Estimated by a model fitted to DFT

1. Na2PtO2(011) (Immm)/Pr2O2Te(101) (I4/mmm) interface: estimated r²SCAN+rVV10 interfacial work of separation 1.04 J m⁻²
2. Pna21 MgSiN2(010) on R-3c GaF3(01-12): estimated r²SCAN+rVV10 interfacial work of separation 2.02 J m⁻²
3. W(110) in contact with C40-type TaSi2(11−21): estimated r²SCAN+rVV10 (remark: this method has passed no lab check, and failed one on pairs that react) interfacial work of separation 4.58 J m⁻²
4. LaMg2(100) (Fd-3m)/TbNiSb(110) (F-43m) interface: estimated r²SCAN+rVV10 (remark: this method failed a lab check: work of separation) interfacial work of separation 1.97 J m⁻²
5. Im-3m Li(110) on Pnma Cd2GeAs4(001): estimated r²SCAN+rVV10 (remark: this method failed a lab check: work of separation) interfacial work of separation 1.19 J m⁻²
6. V3Ge(111) (Pm-3n)/InGaO3(0001) (P63/mmc) interface: estimated r²SCAN+rVV10 (remark: this method failed a lab check: work of separation) interfacial work of separation 2.79 J m⁻²
7. P-3m1 Ta2C(0001) on P63/mmc YSF(0001): estimated r²SCAN+rVV10 (remark: this method failed a lab check: work of separation) interfacial work of separation 1.27 J m⁻²
8. Li3P(10-10) (P63/mmc)/Li2CeP2(10-11) (P-3m1) interface: estimated r²SCAN+rVV10 interfacial work of separation 0.88 J m⁻²